{"compound": "Cs2Li2HfO4", "space_group": "C222", "method": "ML-r2SCAN+rVV10 shifted to the HSE06 gap", "optical anisotropy Δn (589 nm)": 0.0179}
{"compound": "Au4Ge3La2Zn", "space_group": "P-4m2, no. 115", "method": "ML-r2SCAN meta-GGA", "minimum unscreened plasma energy over polarizations [eV]": 3.85}